Calculated results with some random noise added

Formula & Space group & Case & Method & Remark & Result \\
\hline
wurtzite gallium(III) nitride & P6$_{3}$mc & C$_{\mathrm{Ga}}$–Cd$_{\mathrm{Ga}}$ complex & approximate HSE06 & - & (+/0) level relative to the valence band maximum 0.92 eV \\
4H-SiC & P63mc & Sc on Si's site next to vanadium (V, which isn't a vacancy) on Si's site & approximate HSE06 & - & (0/−) level relative to the valence band maximum 1.92 eV \\
monoclinic zirconium oxide & P2$_{1}$/c & v$_{\mathrm{O}}$ defect & approximate HSE06 & at or just beyond a band edge in HSE06 & (−/2−) level relative to the valence band maximum 5.3 eV \\
ordered Hf$_{0.5}$Zr$_{0.5}$O$_{2}$ & Pc & N$_{\mathrm{O}}$–N$_{\mathrm{O}}$ complex, compositionally ordered alloy & approximate HSE06 & - & (2+/+) level relative to the valence band maximum 2.63 eV \\
bixbyite yttrium(III) oxide & - & F$_{\mathrm{O}}$–v$_{\mathrm{Y}}$ complex & approximate HSE06 & the host may rearrange around F_O–v_Y(+1) & (+/2−) level relative to the valence band maximum 1.82 eV \\
diamond cubic Si & Fd-3m & Zn on Si's site next to interstitial C & approximate HSE06 & Zn_Si–C_i(0) can rearrange into a lower defect; Zn_Si–C_i(0) has rearranged away from the named sites; the host may rearrange around Zn_Si–C_i(0); Zn_Si–C_i can rearrange into a lower defect & (0/−) level relative to the valence band maximum 0.78 eV \\
2H-molybdenum(IV) sulfide & P6$_{3}$/mmc & Cl$_{\mathrm{S}}$–Ti$_{\mathrm{Mo}}$ complex & approximate HSE06 & - & (0/−) level relative to the valence band maximum 0.18 eV \\
monoclinic hafnium dioxide & - & W$_{\mathrm{Hf}}$–Zr$_{\mathrm{Hf}}$ complex & approximate HSE06 & - & (2+/+) level relative to the valence band maximum 2.57 eV \\